* LuO4P (P2_1/c): ML-HSE ε_s 11.1
* Ga2O3(100) [C2/m]/Al5C3N(0001) [P6_3/mmc], lattice match 2: ML-r²SCAN+rVV10 (remark: this method failed a lab check) work of separation W_sep 1.17 J/m2
* amorphous Co63Zr19N8F10 at 2.339 g/cm³: ML-r²SCAN+rVV10 (remark: a learned potential made the glass) energy of formation -0.35 eV/atom
* crystalline Mo3OsC4 electrode on amorphous Al2O3: ML-r²SCAN (remark: a learned potential made the glass) rigid work of separation 1.07 J/m2